According to ML-r2SCAN with HSE06 band edges, a Nd vacancy in MgNd₂Se₄ (No. 227) (remark: further charges may be stable; 4f levels left out) has a transition level above valence band (0/-1) of 0.80 eV.

At the ML-r2SCAN+rVV10 level, ordered ZnTe₀.₅S₀.₅(102) surface (No. 122) shows an ionization potential of 5.79 eV.